Crystal & Symmetry & System & Theory & Remark & Result \\
\hline
rhombohedral BaSiN$_2$ & R3 & sulfur dopant on a nitrogen site & ML-DFT-HSE06 & further charges may be stable & transition level ε(+/0) measured from the VBM 3.2 eV \\
K$_2$Pt(110) (Fm$\bar{3}$m) deposited on Al$_2$O$_3$(01$\bar{1}$2) (R$\bar{3}$c) & - & - & ML-r2SCAN+rVV10 with HSE06 band edges & - & valence band offset (K$_2$Pt relative to Al$_2$O$_3$) 2.8 eV \\
tetragonal LiZr$_4$CuMo$_{21}$W$_3$(110) surface & P4/mcc & - & ML-DFT-r2SCAN & - & vacuum work function 4.3 eV \\
Cu & Fm-3m & dilute Pt solute & ML-DFT-r2SCAN & - & solution energy E$_{sol}$ (elemental solute reference) -0.6 eV \\
a-SiO$_2$/ScO_x/a-HfO$_2$ (10.9×10¹⁴ Sc atoms/cm² in the interlayer) & - & - & ML-DFT-r2SCAN & a learned potential made the glass; this method failed a lab check; the HfO2 is largely crystalline & threshold voltage shift -0.12 V \\
NaBaAlS3 & Pnma & - & ML-HSE06 + SOC & - & electron effective mass m* 0.6 m₀ \\
InGaN (In fraction 0.125)/InGaN (In fraction 0.0625) heterojunction, strained to GaN (0001) & - & - & ML-HSE06 + SOC & this method failed a lab check & valence band offset (In$_{0.125}$Ga$_{0.875}$N relative to In$_{0.0625}$Ga$_{0.9375}$N) 0.1 eV \\
ThN(100) (Fm$\bar{3}$m) deposited on InN(10$\bar{1}$0) (P6$_3$mc), lattice match 3 & - & - & ML-r2SCAN+rVV10 with HSE06 band edges & this method failed a lab check & electron Schottky barrier -0.8 eV \\
AlGaN$_2$(000$\bar{1}$) covered by Hf$_2$Au & - & - & ML-DFT-r2SCAN & - & interfacial energy -0.4 J/m2 \\
amorphous SiO$_2$–MgO–Al$_2$O$_3$ (76.9 mol% SiO$_2$, 20.5 mol% MgO, 2.6 mol% Al$_2$O$_3$) & - & - & ML-r2SCAN with HSE06's shift & a learned potential made the glass; this method failed a lab check & predicted optical band gap (Tauc) 6.6 eV \\
In$_{0.5}$Ga$_{0.5}$As$_{0.9375}$Sb$_{0.0625}$/HgCdS (Hg fraction 0.5) heterojunction, strained to InP (001) & - & - & ML-HSE06 + SOC & this method failed a lab check & valence band offset (In$_{0.5}$Ga$_{0.5}$As$_{0.9375}$Sb$_{0.0625}$ relative to Hg$_{0.5}$Cd$_{0.5}$S) 1.0 eV \\
tetragonal BaAgGaGe$_2$ & I4/mmm & - & ML-DFT-r2SCAN & - & Drude plasma frequency 4.2 eV \\
orthorhombic Cs$_2$KCl$_3$O$_{12}$ & Pnma & - & ML-DFT-r2SCAN & - & optical dielectric constant 2.3 \\
CdSTe (Te fraction 0.25)/InAsP (P fraction 0.3125) heterojunction, strained to InP (001) & - & - & ML-HSE06 + SOC & this method failed a lab check & conduction band offset (InAs$_{0.6875}$P$_{0.3125}$ relative to CdS$_{0.75}$Te$_{0.25}$) -0.1 eV \\
amorphous HfO$_2$–La$_2$O$_3$–SiO$_2$ (74.2 mol% HfO$_2$, 12.4 mol% La$_2$O$_3$, 13.5 mol% SiO$_2$) & - & - & ML-DFT-r2SCAN & a learned potential made the glass & static dielectric constant 18 \\
orthorhombic Mn$_5$Ir$_2$Ge(100) surface & Cmcm & - & ML-DFT-r2SCAN & - & vacuum work function 4.4 eV \\
Cs2Ca5Al2O6(AsO4)2 & P4mm & (001) surface & ML-r2SCAN+U+rVV10 & - & valence band maximum below the vacuum level 3.2 eV \\
AlGaAs$_2$(001) covered by V$_2$AlC & - & - & ML-DFT-r2SCAN & - & interfacial energy 1.0 J/m2 \\
orthorhombic TiCuYP & Amm2 & - & ML-DFT-r2SCAN & - & Drude plasma frequency 2.7 eV \\
NaTlSnO4 (sodium thallium tin oxide) & Pmc21, no. 26 & - & ML-DFT-HSE06 & - & predicted bandgap energy 2.2 eV \\
orthorhombic Sc$_2$Zn$_2$O$_5$ & Pnma & - & ML-DFT-HSE06 & - & total (electronic + ionic) dielectric constant 15 \\
cubic W$_3$Ga$_2$P(110) surface & P4$_1$32 & - & ML-DFT-r2SCAN & - & r2SCAN-calculated chlorine adsorption energy ΔE_Cl -1.7 eV \\
orthorhombic Mg$_3$Al$_4$O$_9$ & Cmm2 & Mg and Al on each other's sites, charge: 0 & ML-DFT-r2SCAN & - & close anti-site pair energy 0.7 eV \\
triclinic Fe$_2$CrBi$_3$(PO$_4$)$_6$ & P1 & - & ML-r2SCAN+U & - & modulus of rigidity 38 GPa \\
monoclinic VO(WO$_3$) & P2$_1$/c & - & ML-r2SCAN+U and HSE06 & - & total (electronic + ionic) dielectric constant 28 \\
Ba2Au3Al5 & Ibam & Al and Au on each other's sites, charge: 0 & ML-DFT-r2SCAN & - & close anti-site pair energy 0.2 eV \\
tetragonal TaTl$_3$Se$_4$ & P4$_2$/m & - & ML-DFT-r2SCAN & - & ΔH$_f$ -0.7 eV/atom \\
orthorhombic FrPbBi & Imm2 & - & ML-DFT-HSE06 & - & predicted bandgap energy 0.8 eV \\
TaO(PO4) & Cc & - & ML-DFT-r2SCAN & - & electron effective mass m* 1.6 m₀ \\
monoclinic Rb$_6$Hf$_2$O$_7$ & P2$_1$/c & - & ML-DFT-r2SCAN & - & ΔH$_f$ -2.4 eV/atom \\
monoclinic Rb$_3$LiNp$_2$Se$_6$ & C2/m & - & ML-r2SCAN+rVV10 & - & electron effective mass m* 14 m₀ \\
TiO2-ended cubic perovskite-structured SrTiO$_3$(001)–Al(111) interface & - & - & ML-r2SCAN+rVV10 with HSE06 band edges & - & electron Schottky barrier 0.1 eV \\